Estimated by a model fitted to DFT

[ML-HSE06] tetragonal strontium titanate (#140), complex formed by a zinc substitutional on titanium and a lithium substitutional on titanium: binding energy of the complex (positive = bound) for neutral defects = 0.76 eV
[ML-estimated HSE06] baddeleyite (zirconia), complex formed by a gallium substitutional on zirconium and an iron substitutional on zirconium: binding energy of the complex (positive = bound) for (Fe_Zr-Ga_Zr) (q = +2) formed from Fe_Zr (q = +1) + Ga_Zr (q = +1) = 0.32 eV